## Sc23TcSe24S24 in P1
ML-r2SCAN+rVV10 results
bulk modulus: 58 GPa